At the ML-DFT-r2SCAN level, AlGaN2(000-1) with a ZrZn overlayer shows an interface energy of -0.38 J m⁻².

At the ML-DFT-r2SCAN level, AlGaN2(10-10) with a Re3B overlayer shows an interface energy of 2.82 J m⁻².

According to ML-DFT-r2SCAN, c-BN(001) with a Ti2Ga overlayer has an interface energy of 2.59 J m⁻².

According to ML-DFT-r2SCAN, BP(001) with a HfIr3 overlayer has an interface energy of 1.39 J m⁻².